{"formula": "ML PdSe2/Ag(100) interface", "xc": "ML-r2SCAN+rVV10 with HSE06 band edges", "remark": "this method failed a lab check", "electron Schottky barrier [eV]": 0.68}
{"formula": "ML HfS2/Cr(110) interface", "xc": "ML-r2SCAN+rVV10 with HSE06 band edges", "remark": "this method failed a lab check", "electron Schottky barrier [eV]": 0.49}